Surrogate-model predictions

{"formula": "TiSi2(111) (C54 structure) covered by Ir(001)", "xc": "ML-r²SCAN+rVV10", "remark": "this method has passed no lab check, and failed one on pairs that react", "reversible work per unit area to separate the interface into two free surfaces [J/m2]": 5.14}